Task: estimate the ML-HSE06 result for amorphous Si48Al32Sr20 oxynitride with 33% N (remark: a learned potential made the glass).
Answer: estimated band gap including tail states 4.22 eV

Q: What does ML-r2SCAN give for orthorhombic Pt₅PdMg₆ [Cmmm]?
A: The shear modulus G is 60 GPa.

Q: What does ML-r²SCAN+rVV10 give for a cubic Ba₃SnO (110)/rhombohedral Bi (0001) junction (remark: this method failed a lab check)?
A: The work of separation is 0.75 J/m2.

Q: What does ML-r²SCAN with HSE06 band edges give for HfZn2 on InP(110) (remark: this method failed a lab check)?
A: The n-SBH is 0.23 eV.

Task: estimate the ML model of a dielectric-dependent hybrid + spin-orbit coupling result for β-Al1.5In0.25Ga0.25O3/β-Al0.75In0.25GaO3 on β-AlGaO3(−201) (remark: this method failed a lab check).
Answer: band offset VBM(β-Al₁.₅In₀.₂₅Ga₀.₂₅O₃) − VBM(β-Al₀.₇₅In₀.₂₅GaO₃) -0.24 eV

Q: What does ML-r²SCAN+rVV10 give for monoclinic AlRb₅Se₄(011) [P2₁/m]?
A: The surface energy γ is 0.27 J/m2.

Task: estimate the ML-r²SCAN+rVV10 with HSE06 band edges result for iron at the samarium position in rhombohedral SmNaSe₂ [R-3m] (remark: further charges may be stable; 4f levels left out).
Answer: (0/−1) acceptor level above the valence band 1.30 eV

Q: What does ML-r²SCAN+U give for orthorhombic Fe₂Mg₃CaAs₂O₁₂ [Pbcn]?
A: The me* is 19.5 m0.